ML-r2SCAN meta-GGA gives Al7GaSiGe3O19 (space group P1) a static εr of 8.1.

an ML model of a dielectric-dependent hybrid with spin–orbit coupling gives a Ba0.5Sr0.5TiO3/CaZr0.75Ti0.25O3 heterostructure, strained to YInO3 (001) (remark: this method failed a lab check) a VBM of Ba0.5Sr0.5TiO3 relative to CaZr0.75Ti0.25O3 of 0.67 eV.

ML-r2SCAN+U predicts that a neutral Li vacancy in LiTaWO6 (space group R3) (Li-rich) has an energy of formation of 5.79 eV.

ML-r2SCAN+rVV10 predicts that AcGaK2S4 (space group P2/m) has an average electron effective mass of 0.42 m_e.

ML-r2SCAN+rVV10 with HSE06 band edges gives a Sb (0001)/Na2O (111) (antifluorite type) stack an electron Schottky barrier of 2.65 eV.

ML-r2SCAN meta-GGA gives amorphous Fe60Co26B14 (remark: a learned potential made the glass; the modulus is about 15% above a fully relaxed glass's) a tensile modulus of 165 GPa.

ML-HSEsol predicts that CuGaHg2Te4 (space group I-42m) has a predicted band gap of 0.61 eV.

ML-r2SCAN with HSE06 band edges predicts that the C_N defect in monoclinic BLi3N2 (remark: further charges may be stable) has an ε(0/-) − Ev of 1.80 eV.

ML-r2SCAN meta-GGA predicts that the neutral Vac_Zn defect in B4Ni4Zn (space group Immm) (Zn-rich) has an energy of formation of 0.71 eV.

ML-r2SCAN with HSE06 band edges predicts that the H_i defect in CuOSbSe2Sr (space group P21/m) (in the growth that favours it most) (remark: further charges may be stable) has a formation energy with the Fermi level at midgap of 1.42 eV.

ML-r2SCAN+rVV10 predicts that AlHo2O11SW (space group C2/c) has an E_f of -2.75 eV per atom.

ML-r2SCAN meta-GGA predicts that a (111)-oriented Al9AuGa2Ti4 surface (space group I4/mmm) has an E_vac − EF of 4.35 eV.

ML-r2SCAN meta-GGA predicts that the dilute limit of As doping in Cu has a solution energy relative to the elemental solute of 0.36 eV.

ML-r2SCAN meta-GGA predicts that CN6Si4Y2 (space group P21/c) has a modulus of rigidity (G) of 106 GPa.

ML-r2SCANh gives CaO3Si (space group P-1) an ε_inf of 2.69.

ML-r2SCAN+D3 gives non-crystalline SiAs (atomic ratio Si:As = 32:68) (remark: a learned potential made the glass) a predicted electronic gap not counting tail states of 1.60 eV.